# Estimates from a network trained on simulations for known or invented materials (not first-principles results)

- a-Nb0.53Hf0.37La0.1O2.215: ML-r2SCAN+rVV10 (remark: a learned potential made the glass) density ρ 6.23 g/cm3
- Fe0.41Co0.25Ni0.16B0.18 metallic glass: ML-DFT-r2SCAN (remark: a learned potential made the glass) density ρ 7.88 g/cm3
- amorphous Si9Te67Se24: ML-r2SCAN+rVV10 (remark: a learned potential made the glass) density ρ 5.09 g/cm3
- a-Hf0.7B0.26Al0.04O1.85: ML-r2SCAN+rVV10 (remark: a learned potential made the glass) density ρ 7.75 g/cm3
- amorphous hafnium yttrium oxynitride (Y/(Hf+Y) = 0.2, N/(N+O) = 0.33): ML-r2SCAN+rVV10 (remark: a learned potential made the glass) density ρ 8.95 g/cm3
- HfScYOx glass (Hf:Sc:Y = 87:7:6): ML-r2SCAN+rVV10 (remark: a learned potential made the glass) density ρ 8.96 g/cm3
- a-Al0.42Ge0.15Se0.43: ML-r2SCAN+rVV10 (remark: a learned potential made the glass) density ρ 3.93 g/cm3
- a-Si0.55Pb0.34P0.11O1.715: ML-r2SCAN+rVV10 (remark: a learned potential made the glass) density ρ 4.61 g/cm3
- a-Al0.68Zn0.13Ba0.12B0.07O1.375: ML-r2SCAN+rVV10 (remark: a learned potential made the glass) density ρ 3.63 g/cm3
- amorphous Ge31Sb17S28Se24: ML-r2SCAN+rVV10 (remark: a learned potential made the glass) density ρ 4.34 g/cm3
- a-Ga0.1Ge0.46Te0.44: ML-r2SCAN+rVV10 (remark: a learned potential made the glass) density ρ 5.43 g/cm3
- amorphous silicon calcium oxynitride (Ca/(Si+Ca) = 0.07, N/(N+O) = 0.52): ML-r2SCAN+rVV10 (remark: a learned potential made the glass) density ρ 2.76 g/cm3
- a-Ga0.38Ag0.19Se0.43: ML-r2SCAN+rVV10 (remark: a learned potential made the glass) density ρ 5.84 g/cm3
- amorphous Sn51C14Se29Te6: ML-r2SCAN+rVV10 (remark: a learned potential made the glass) density ρ 5.52 g/cm3
- a-In0.39Zn0.26Al0.2Mg0.15O1.295: ML-r2SCAN+rVV10 (remark: a learned potential made the glass) density ρ 5.37 g/cm3
- a-Sn0.37Ga0.32Zn0.31O1.53: ML-r2SCAN+rVV10 (remark: a learned potential made the glass) density ρ 5.98 g/cm3
- a-Hf0.67Al0.17Zr0.12Nb0.04O1.935: ML-r2SCAN+rVV10 (remark: a learned potential made the glass) density ρ 8.00 g/cm3
- a-Na0.21As0.19P0.34Te0.26: ML-r2SCAN+rVV10 (remark: a learned potential made the glass) density ρ 4.21 g/cm3
- a-Si0.56Sr0.33Zn0.11O1.56: ML-r2SCAN+rVV10 (remark: a learned potential made the glass) density ρ 3.43 g/cm3
- a-Ta0.59La0.31Si0.1O2.14: ML-r2SCAN+rVV10 (remark: a learned potential made the glass) density ρ 6.94 g/cm3
- amorphous hafnium zirconium oxynitride (Zr/(Hf+Zr) = 0.36, N/(N+O) = 0.45): ML-r2SCAN+rVV10 (remark: a learned potential made the glass) density ρ 8.43 g/cm3
- a-In0.1Ge0.15Se0.49S0.26: ML-r2SCAN+rVV10 (remark: a learned potential made the glass) density ρ 4.01 g/cm3
- a-Al0.59In0.22La0.19O1.5: ML-r2SCAN+rVV10 (remark: a learned potential made the glass) density ρ 4.73 g/cm3
- a-Ga0.53Si0.47O1.735: ML-r2SCAN+rVV10 (remark: a learned potential made the glass) density ρ 3.49 g/cm3
- a-In0.05Sb0.05Te0.74S0.16: ML-r2SCAN+rVV10 (remark: a learned potential made the glass) density ρ 5.42 g/cm3
- amorphous silicon calcium lanthanum boron oxynitride (Ca/(Si+Ca+La+B) = 0.26, La/(Si+Ca+La+B) = 0.18, B/(Si+Ca+La+B) = 0.12, N/(N+O) = 0.42): ML-r2SCAN+rVV10 (remark: a learned potential made the glass) density ρ 3.61 g/cm3
- a-Zn0.63B0.2Si0.17O1.27: ML-r2SCAN+rVV10 (remark: a learned potential made the glass) density ρ 4.22 g/cm3
- amorphous Fe79La7Cr14: ML-DFT-r2SCAN (remark: a learned potential made the glass) density ρ 7.27 g/cm3
- amorphous aluminum zirconium oxynitride (Zr/(Al+Zr) = 0.04, N/(N+O) = 0.71): ML-r2SCAN+rVV10 (remark: a learned potential made the glass) density ρ 3.22 g/cm3
- a-W0.19Sb0.56Se0.25: ML-r2SCAN+rVV10 (remark: a learned potential made the glass) density ρ 7.09 g/cm3
- a-Nb0.44Ti0.12B0.44: ML-DFT-r2SCAN (remark: a learned potential made the glass) density ρ 6.74 g/cm3
- a-Nb0.74Zr0.18Ta0.08O2.41: ML-r2SCAN+rVV10 (remark: a learned potential made the glass) density ρ 4.69 g/cm3